Estimates from a network trained on simulations for materials that may not exist.

| Crystal | Symmetry | Theory | Plasma frequency [eV] |
|---|---|---|---|
| Sc₆Ge₃Sb₂Te₈ | R3̄m | ML-DFT-r2SCAN | 1.59 |
| Rh₄Sn₃As (rhodium tin arsenide) | Pm | ML-DFT-r2SCAN | 3.92 |
| Sr₆AsSe₄ | Cmcm | ML-r2SCAN+rVV10 | 0.58 |
| Sc₃In₃TiSe₈ (scandium indium titanium selenide) | Pmn2₁ | ML-DFT-r2SCAN | 0.47 |